Machine-learned estimates follow: all values approximate what the named method would give, and none is a calculation or measurement. Some random noise has been added.

Method: ML-estimated r2SCAN; property: segregation energy (dopant energy at the best interface site minus that inside the semiconductor); structure: interstitial Al at an interface site in the Er2Pt (relaxed from COD 1524412)/SiGe(110) stack (remark: an idealized interface); value: -2.73 eV.
In the case of Nb2C(01-11) (anti-CdI2 structure) covered first with an amount of N equivalent to 1/2 ML and then with La(001) (remark: not checked against measurements), the separation energy per unit area (after relaxation, impurity kept on the side that minimizes the energy) from ML-estimated r2SCAN is 2.15 J/m2.
ML-estimated HSE06 predicts the cumulative binding energy for a complex of one vacancy and two Ge and one C on adjoining lattice sites in Si (remark: all defects neutral) to be 1.2 eV.
As for the Ce(001)/TaSi2(10-11) (C40 structure) interface after the addition of 9.0 atoms of O per square nanometre (remark: not checked against measurements), the relaxed work of separation (cost per unit area of detaching the film, with the impurity on the more favourable face) with ML-estimated r2SCAN comes out at 0.9 J/m².
For a cluster of three Zn substituted next to a vacancy in silicon after capturing Au at an interstitial site (remark: all defects neutral), the ML-estimated HSE06 stepwise interstitial binding energy is 4.12 eV.
Modelling Sc2O3 with a single Ge atom replacing Sc sitting right next to Co occupying one Sc site with ML-estimated HSE06, one finds that the binding energy (neutral pair relative to its separate neutral parts, positive if bound) is 0.3 eV.
Within ML-estimated r2SCAN, the segregation energy (minimum dopant energy over interface sites minus its energy within the semiconductor) for an extra Hf atom between lattice sites located at the Si(110)/ZrSi boundary (remark: an idealized interface) comes to -1.9 eV.
The short answer is that the ML-estimated HSE06 binding energy (drop in energy from two distant neutral defects to one neutral pair) for the 1NN complex of N on the As sublattice with the Nb interstitial in zinc-blende GaAs is 0.9 eV.
For the relaxed work of separation (impurity left on the energetically preferred surface) for the Ru(0001)/spinel-type MgGa2O4(001) boundary decorated with H at a coverage of 0.86 ML (remark: this method failed a lab check: a work of adhesion's change between two substrates), the ML-estimated r2SCAN+rVV10 value is 0.42 J/m2.
With the ML-estimated r2SCAN functional, the work of separation for a layer of Mo(110) on a substrate of bixbyite-type Y2O3(110) with H at 0.83 monolayer coverage sandwiched between them (remark: not checked against measurements) works out to 0.5 J/m2.
